cubic LiBr(100)/trigonal CaMg2Sb2(0001) interface | ML-r²SCAN+rVV10 with HSE06 band edges | valence offset (film less substrate) -3.67 eV
cubic GaP(110)/orthorhombic Rh2S3(001) interface, coincidence cell 2 | ML-r²SCAN+rVV10 with HSE06 band edges | valence offset (film less substrate) -0.08 eV
cubic PbSe(111)/tetragonal CuGaSe2(101) interface | ML-r²SCAN+rVV10 with HSE06 band edges | valence offset (film less substrate) 0.71 eV
Pnma NaMgF3(001) on P4/nmm LaOF(100) | ML-r²SCAN+rVV10 with HSE06 band edges | valence offset (film less substrate) -3.43 eV
tetragonal Cu2CdSiTe4(110)/rhombohedral LiRhO2(0001) interface, coincidence cell 2 | ML-r²SCAN+rVV10 with HSE06 band edges | valence offset (film less substrate) 0.54 eV
rhombohedral Bi2Te2Se(0001)/trigonal SrMg2As2(0001) interface | ML-r²SCAN+rVV10 with HSE06 band edges | valence offset (film less substrate) -0.89 eV
hexagonal AlN(11-20)/CrVO4-type InVO4(011) interface | ML-r²SCAN+rVV10 with HSE06 band edges | valence offset (film less substrate) 1.29 eV
cubic BaO(100)/zinc-blende BN(110) interface | ML-r²SCAN+rVV10 with HSE06 band edges | valence offset (film less substrate) 2.03 eV